These calculated values have been blurred a little, so none is exact

InGaZnO4 (indium gallium zinc oxide) in P2/m, interstitial fluorine diffusion, ordered crystalline, q=-1; approximate r2SCAN meta-GGA; migration barrier (along [0 1 0]): 1.19 eV
WSe2 (tungsten(IV) selenide) in P63/mmc, migration of the N_Se–V_Se pair, bulk 2H, q=-1; approximate r2SCAN meta-GGA; migration barrier (within the (0 0 1) plane): 2.15 eV
beta-gallia, complex of a substitutional carbon impurity at the oxygen site and interstitial gallium; approximate HSE06 hybrid DFT; transition level below conduction band (+3/+1): 2.06 eV
bixbyite indium sesquioxide in Ia-3, complex of a substitutional carbon impurity at the oxygen site and a substitutional molybdenum impurity at the indium site; approximate HSE06 hybrid DFT (remark: a level of C_O–Mo_In may be missing); binding energy (positive if they attract) (between neutral defects): 2.14 eV
α-quartz silicon(IV) oxide, complex of a substitutional aluminum impurity at the silicon site and a substitutional fluorine impurity at the oxygen site; approximate HSE06 hybrid DFT; binding energy (positive if they attract) (Al_Si(0) + F_O(+1) → Al_Si–F_O(+1)): 1.06 eV
ZnS in F-43m, B migration by the interstitial mechanism, zinc-blende, charge -1; approximate r2SCAN meta-GGA; migration barrier (in all three dimensions): 0.82 eV
4H-SiC in P63mc, F on C's site next to a vacancy of C; approximate HSE06 hybrid DFT; transition level above valence band (+1/0): 2.18 eV
monoclinic hafnium dioxide in P21/c, complex of a substitutional indium impurity at the hafnium site and a substitutional sulfur impurity at the oxygen site; approximate HSE06 hybrid DFT (remark: In_Hf–S_O(+7) may not be converged; In_Hf–S_O(+5) can rearrange into a lower defect; In_Hf–S_O(+5) may not be converged; a level of In_Hf–S_O may be missing); transition level above valence band (+7/+5): 0.15 eV
diamond cubic elemental silicon, complex of a vacancy and the oxygen interstitial; approximate HSE06 hybrid DFT (remark: the host may rearrange around v_Si(-2)); binding energy (positive if they attract) (Fermi level at the conduction band's bottom): 1.57 eV
rutile SnO2 in P42/mnm, Zn on Sn's site next to a vacancy of O; approximate HSE06 hybrid DFT; binding energy (positive if they attract) (Zn_Sn(0) + v_O(+2) → Zn_Sn–v_O(+2)): 1.03 eV
hexagonal La2O3 in P-3m1, F on O's site next to a vacancy of O; approximate HSE06 hybrid DFT; transition level above valence band (+1/-1): 4.37 eV
GaN (gallium mononitride) in P63mc, interstitial bromine diffusion, wurtzite, q=+1; approximate r2SCAN meta-GGA (remark: In r2SCAN a form with the displaced host atom further from the guest, or the host further rearranged, lies up to 0.2 eV below the lowest compact form); migration barrier (within the (0 0 1) plane): 1.11 eV
rhombohedral perovskite lanthanum aluminum oxide, complex of a substitutional hafnium impurity at the aluminum site and a vacancy on the lanthanum sublattice; approximate HSE06 hybrid DFT (remark: the host may rearrange around Hf_Al–v_La(+2); a lower state of Hf_Al–v_La(+2) may be missing; the host may rearrange around Hf_Al–v_La(0)); transition level below conduction band (+2/0): 4.79 eV
zircon-type hafnium(IV) silicate, complex of a substitutional titanium impurity at the hafnium site and a vacancy on the silicon sublattice; approximate HSE06 hybrid DFT (remark: Ti_Hf–v_Si(-4) may not be converged; Ti_Hf–v_Si can rearrange into a lower defect; v_Si(-4) may not be converged; v_Si can rearrange into a lower defect); binding energy (positive if they attract) (Ti_Hf(0) + v_Si(-4) → Ti_Hf–v_Si(-4)): 1.27 eV
HfZrO4 (hafnium zirconate) in Pc, complex of a substitutional lanthanum impurity at the hafnium site and a substitutional tungsten impurity at the hafnium site, an ordered alloy; approximate HSE06 hybrid DFT; binding energy (positive if they attract) (La_Hf(-1) + W_Hf(-1) → La_Hf–W_Hf(-2)): -0.62 eV
baddeleyite (zirconium oxide), complex of a substitutional nitrogen impurity at the oxygen site and the fluorine interstitial; approximate HSE06 hybrid DFT (remark: N_O–F_i(0) can rearrange into a lower defect; N_O–F_i can rearrange into a lower defect); transition level below conduction band (0/-2): 3.22 eV
zinc-blende GaAs in F-43m, Mg on Ga's site next to interstitial Li; approximate HSE06 hybrid DFT; binding energy (positive if they attract) (between neutral defects): 1.51 eV
BeO (beryllium monoxide) in P63mc, interstitial antimony diffusion, wurtzite, q=-1; approximate r2SCAN meta-GGA; migration barrier (within the (0 0 1) plane): 1 eV
alpha-aluminium oxide in R-3c, complex of a substitutional carbon impurity at the oxygen site and a substitutional chlorine impurity at the oxygen site; approximate HSE06 hybrid DFT (remark: C_O–Cl_O(+5) may not be converged; the host may rearrange around C_O–Cl_O(+5); C_O(+4) may not be converged); binding energy (positive if they attract) (C_O(+4) + Cl_O(+1) → C_O–Cl_O(+5)): -0.87 eV
β-trisilicon tetranitride, complex of a substitutional carbon impurity at the nitrogen site and a substitutional oxygen impurity at the nitrogen site; approximate HSE06 hybrid DFT (remark: C_N–O_N(-2) has rearranged away from the named sites; the host may rearrange around C_N–O_N(-2); the host may rearrange around O_N(-3); some electrons of O_N(-3) may be the host's own); binding energy (positive if they attract) (Fermi level at the conduction band's bottom): -1.31 eV
anatase titanium(IV) oxide, complex of a substitutional magnesium impurity at the titanium site and a substitutional nitrogen impurity at the oxygen site; approximate HSE06 hybrid DFT (remark: Mg_Ti–N_O(+5) has rearranged away from the named sites; Mg_Ti–N_O(+5) may not be converged); transition level above valence band (+5/+2): 2.12 eV
h-boron nitride in P63/mmc, complex of a substitutional beryllium impurity at the boron site and a vacancy on the boron sublattice; approximate HSE06 hybrid DFT (remark: Be_B–v_B(-4) may not be converged; Be_B–v_B can rearrange into a lower defect; v_B(-3) may not be converged; v_B can rearrange into a lower defect); binding energy (positive if they attract) (Be_B(-1) + v_B(-3) → Be_B–v_B(-4)): -1.31 eV
Ti (titanium) in P63/mmc, interstitial hydrogen diffusion, hcp; approximate r2SCAN meta-GGA; migration barrier (in all three dimensions): 0.02 eV
WS2 (tungsten(IV) sulfide) in P63/mmc, interstitial silicon diffusion, bulk 2H, q=0; approximate r2SCAN meta-GGA; migration barrier (within the (0 0 1) plane): 1.12 eV